# Estimates from a network trained on simulations for materials that may not exist (not calculations)

interface between Os3Fe and a-Al2O3, with 7 O/nm² at the interface
functional: ML-r2SCAN
remark: a learned potential made the glass
unrelaxed work of separation: 1.42 J m⁻²

interface between largely disordered LuZn and a-Al2O3, with 4.5 O/nm² at the interface
functional: ML-r2SCAN
remark: a learned potential made the glass
unrelaxed work of separation: 3.71 J m⁻²

interface between crystalline Ga and a-Al2O3
functional: ML-r2SCAN
remark: a learned potential made the glass
unrelaxed work of separation: 0.62 J m⁻²

Bi3Ir on amorphous HfO2
functional: ML-r2SCAN
remark: a learned potential made the glass
unrelaxed work of separation: 0.16 J m⁻²

interface between Rh3Al and a-Al2O3
functional: ML-r2SCAN
remark: a learned potential made the glass
unrelaxed work of separation: 1.68 J m⁻²

interface between largely disordered Y3Tl and a-HfSiO4, with 4.5 O/nm² at the interface
functional: ML-r2SCAN
remark: a learned potential made the glass
unrelaxed work of separation: 3.07 J m⁻²

interface between Pb3Sc and a-HfO2
functional: ML-r2SCAN
remark: a learned potential made the glass
unrelaxed work of separation: 1.50 J m⁻²

crystalline Au3Ta on amorphous ZrO2
functional: ML-r2SCAN
remark: a learned potential made the glass
unrelaxed work of separation: 2.29 J m⁻²

SbZr on amorphous HfO2
functional: ML-r2SCAN
remark: a learned potential made the glass
unrelaxed work of separation: 1.53 J m⁻²

Os3Al on amorphous SiO2
functional: ML-r2SCAN
remark: a learned potential made the glass
unrelaxed work of separation: 1.02 J m⁻²

interface between FeLu and a-Al2O3, with 4.5 O/nm² at the interface
functional: ML-r2SCAN
remark: a learned potential made the glass
unrelaxed work of separation: 3.08 J m⁻²

GaRu on amorphous ZrO2 with 7 O/nm² between them
functional: ML-r2SCAN
remark: a learned potential made the glass
unrelaxed work of separation: 2.66 J m⁻²

interface between largely disordered La and a-Al2O3
functional: ML-r2SCAN
remark: a learned potential made the glass
unrelaxed work of separation: 3.67 J m⁻²

interface between crystalline Ta3TiN4 and a-HfO2
functional: ML-r2SCAN
remark: a learned potential made the glass
unrelaxed work of separation: 1.28 J m⁻²

interface between SiZr and a-HfO2
functional: ML-r2SCAN
remark: a learned potential made the glass
unrelaxed work of separation: 2.28 J m⁻²

ReZr on amorphous ZrO2
functional: ML-r2SCAN
remark: a learned potential made the glass
unrelaxed work of separation: 3.93 J m⁻²